Surrogate-model predictions

[ML-estimated DFT-HSE06] C-type Sc2O3, complex of a niobium-for-scandium substitution and interstitial manganese (Nb_Sc–Mn_i): binding energy (positive if they attract) (Nb_Sc(-1) + Mn_i(-1) → Nb_Sc–Mn_i(-2)) = 0.76 eV
[ML-estimated DFT-HSE06] α-quartz GeO2 (P3121, no. 152), complex of a magnesium-for-germanium substitution and a phosphorus-for-germanium substitution (Mg_Ge–P_Ge): binding energy (positive if they attract) (Mg_Ge(+1) + P_Ge(+1) → Mg_Ge–P_Ge(+2)) = 0.52 eV
[ML-estimated DFT-HSE06] tetragonal SrTiO3, complex of a potassium-for-strontium substitution and a titanium vacancy (K_Sr–V_Ti): binding energy (positive if they attract) (K_Sr(-1) + v_Ti(-4) → K_Sr–v_Ti(-5)) = -0.31 eV
[ML-DFT-HSE06] zinc blende BN, complex of a carbon-for-nitrogen substitution and a silicon-for-boron substitution (C_N–Si_B): binding energy (positive if they attract) (C_N(-1) + Si_B(+1) → C_N–Si_B(0)) = 1.02 eV
[ML-predicted DFT-HSE06] bixbyite In2O3 (Ia-3, no. 206), complex of a potassium-for-indium substitution and an antimony-for-indium substitution (K_In–Sb_In): binding energy (positive if they attract) (K_In(-2) + Sb_In(+2) → K_In–Sb_In(0)) = 1.66 eV
[ML-estimated DFT-HSE06] zinc-blende CdTe (F-43m), interstitial Cl next to interstitial O: binding energy (positive if they attract) (Fermi level at mid-gap) = 0.31 eV
[ML-DFT-HSE06] CaF2 (Fm-3m), O on F's site next to interstitial K: binding energy (positive if they attract) (O_F(-1) + K_i(+1) → O_F–K_i(0)) = 1.05 eV
[surrogate DFT-HSE06] O1 Zn1, complex of a carbon-for-oxygen substitution and a zinc vacancy (C_O–V_Zn): binding energy (positive if they attract) (C_O(+4) + v_Zn(+1) → C_O–v_Zn(+5)) = 6.03 eV
[ML-predicted DFT-HSE06] 4H-SiC, complex of a titanium-for-silicon substitution and a vanadium-for-carbon substitution: binding energy (positive if they attract) (Ti_Si(0) + vanadium_C(0) → Ti_Si–vanadium_C(0)) = 0.76 eV
[surrogate DFT-HSE06] Si2N2O (Cmc21), Sn on Si's site next to a vacancy of N: binding energy (positive if they attract) (Sn_Si(0) + v_N(+1) → Sn_Si–v_N(+1)) = 1.87 eV
[ML-estimated DFT-HSE06] zinc blende SiGe, complex of a phosphorus-for-silicon substitution and a tantalum-for-germanium substitution (P_Si–Ta_Ge), an ordered alloy: binding energy (positive if they attract) (P_Si(+1) + Ta_Ge(+1) + 2 e⁻ → P_Si–Ta_Ge(0)) = 0.48 eV
[ML-DFT-HSE06] HfSiO4 (I41/amd), Sn on Hf's site next to Zr on Hf's site: binding energy (positive if they attract) (between neutral defects) = -0.05 eV